Surrogate-model predictions

ZnO, +2 state of vacancy-mediated Se_O (V_O partner), wurtzite; ML-predicted r2SCAN; activation energy for migration: 1.74 eV
SiC (P63mc), S migration by the vacancy mechanism, 4H, on Si's site, paired with a vacancy of Si, charge 0; estimated r2SCAN; rate-limiting migration barrier: 5.2 eV
SrTiO3, interstitial Ni, q = +1, tetragonal; surrogate HSE06; migration barrier: 1.7 eV
HfSiO4 (I41/amd), I migration by the vacancy mechanism, zircon-type, on O's site, paired with a vacancy of O, charge +3; surrogate HSE06; migration enthalpy: 3.08 eV
ZnSe, vacancy-mediated Re_Zn (V_Zn partner) with charge -2, zinc-blende; ML-predicted r2SCAN; diffusion barrier: 1.72 eV
bixbyite Y2O3, F interstitial with charge +1; ML-predicted r2SCAN; migration barrier: 1.94 eV
ZrO2 (P42/nmc), C(O) diffusing via V(O), q = 0, tetragonal; estimated r2SCAN; diffusion barrier: 1.51 eV
SiGe, interstitially diffusing S [+2], ordered zinc-blende; ML-estimated r2SCAN; migration enthalpy: 1.32 eV